Estimated by a model fitted to DFT

We ran surrogate r2SCAN+rVV10 on Nb$_4$N$_5$(001) (I4/m) on top of TaC(100) (Fm$\bar{3}$m) and found that its work of separation W$_{sep}$ is 2.17 J m-2.